Estimates, from a fitted model

ML-estimated band gap [eV]
SrLaAsO = 1.55
Zn0.96Ga0.1P0.04S0.9 = 2.85
CuBiS0.94Te0.06O = 1.02
ZrS1.92Se0.08 = 1.74
I-42d Li0.24Ag0.76InSe2 = 1.44
Sr2ScSb0.94Bi0.06O6 (P2_1/c, monoclinic) = 3.37
Bi2TeBr2O11 = 3.36
Rb0.06Cs0.94GdZnS3 = 3.69